Predictions of a model fitted to DFT for known or invented materials (not calculations):

Crystal  Theory  Remark  Result
Cu3Au(111)/In2O3(110) (bixbyite structure) stack  ML-r2SCAN+rVV10  this method failed a lab check  separation work 1.48 J/m^2
amorphous Zr–Si–Bi–O (28.4 at.% Zr, 2.7 at.% Si, 2.7 at.% Bi and 66.2 at.% O)  ML-r²SCAN  a learned potential made the glass  ε(0) 22.5